Sc2Ga6Ge (Immm) was studied in ML-r2SCAN, where its interband ε2 (0.75 eV) equals 79.

Ag2IrGa (P4mm) was studied in ML-r2SCAN, where its interband ε2 (0.75 eV) equals 35.9.

Within ML-r2SCAN, Fe2NbZnN (P4/mmm) is found to have an interband ε2 (0.75 eV) of 35.6.

Within ML-r2SCAN, LaPdNiGa2 (P4/nmm) is found to have an interband ε2 (0.75 eV) of 55.

Within ML-r2SCAN, La2CuN (Cmcm) is found to have an interband ε2 (0.75 eV) of 27.0.

Within ML-r2SCAN, Ca2Zn3Al4Sn (P-4m2) is found to have an interband ε2 (0.75 eV) of 22.2.

La2NiIn2 (C2/m) was studied in ML-r2SCAN, where its interband ε2 (0.75 eV) equals 42.3.

Within ML-r2SCAN, Sr2CaTa3Sn4 (P-4m2) is found to have an interband ε2 (0.75 eV) of 22.0.

Sr2LaIn2Ir4 (C2/m) was studied in ML-r2SCAN+rVV10, where its interband ε2 (0.75 eV) equals 34.5.

Within ML-r2SCAN+rVV10, Rh2WO7 (Pc) is found to have an interband ε2 (0.75 eV) of 16.3.

Mn3B4Ge (I4/mmm) was studied in ML-r2SCAN, where its interband ε2 (0.75 eV) equals 40.9.

Within ML-r2SCAN, Sc8Al6Ga18Si2Ge3 (Immm) is found to have an interband ε2 (0.75 eV) of 79.

ordered ScSe0.5S0.5 (R-3m) was studied in ML-r2SCAN, where its interband ε2 (0.75 eV) equals 25.6.

BaPdZnSi2 (I-4m2) was studied in ML-r2SCAN, where its interband ε2 (0.75 eV) equals 21.7.

La2ScAl4As3 (P-4m2) was studied in ML-r2SCAN, where its interband ε2 (0.75 eV) equals 44.6.

Within ML-r2SCAN, Lu3ScTa14Al7V7 (Pmma) is found to have an interband ε2 (0.75 eV) of 54.

La6SbIrOs3Au5 (Amm2) was studied in ML-r2SCAN, where its interband ε2 (0.75 eV) equals 38.6.

Within ML-r2SCAN, HoCo4P2 (P42/mnm) is found to have an interband ε2 (0.75 eV) of 43.9.

Within ML-r2SCAN, Ba2Au6ZnSn (Pmmn) is found to have an interband ε2 (0.75 eV) of 47.4.

TbMg2IrSi (I4mm) was studied in ML-r2SCAN, where its interband ε2 (0.75 eV) equals 29.1.

Within ML-r2SCAN, Cu6TiTaS8 (P-4m2) is found to have an interband ε2 (0.75 eV) of 0.73.

LaRh5P2 (Immm) was studied in ML-r2SCAN, where its interband ε2 (0.75 eV) equals 38.3.

Within ML-r2SCAN, NbNi4Pt4 (I4/mmm) is found to have an interband ε2 (0.75 eV) of 61.

Within ML-r2SCAN, Ca2Pd3Sn4 (R-3m) is found to have an interband ε2 (0.75 eV) of 44.2.

Within ML-r2SCAN, HfGa2 (I4/mmm) is found to have an interband ε2 (0.75 eV) of 32.6.

Within ML-r2SCAN, Zr2GaSi (Amm2) is found to have an interband ε2 (0.75 eV) of 23.1.

Within ML-r2SCAN, Ba2GdZn5Ga2 (Cmcm) is found to have an interband ε2 (0.75 eV) of 41.4.

Within ML-r2SCAN, ZnZr2Pt (P4/mmm) is found to have an interband ε2 (0.75 eV) of 47.4.

Ta4Nb5V (P4/mmm) was studied in ML-r2SCAN, where its interband ε2 (0.75 eV) equals 44.3.

Within ML-r2SCAN, holmium nickel borocarbide (I4/mmm) is found to have an interband ε2 (0.75 eV) of 16.4.

O2MgCu2Au2Al (P-4m2) was studied in ML-r2SCAN, where its interband ε2 (0.75 eV) equals 19.8.

Mn2VMoPd8 (P-43m) was studied in ML-r2SCAN, where its interband ε2 (0.75 eV) equals 62.